compound; symmetry; theory; remark; result
Mg2CdS3; P1, triclinic; ML-r2SCAN+rVV10; -; distance to the next valence band 0.004 eV
Ba2Sr3Ca7; P2/m; ML-r²SCAN; -; resistivity times mean free path along best axis 46.2 ×10⁻¹⁶ Ω m²
amorphous Si62Ta32P6 oxide; -; ML-r2SCAN+rVV10; a learned potential made the glass; mean bond length 1.739 Å
C2/m ZnV2O6(10-1) on F-43m ScAuSn(110), fit 3; -; ML-r2SCAN+rVV10 with HSE06 band edges; -; conduction offset (film less substrate) 0.29 eV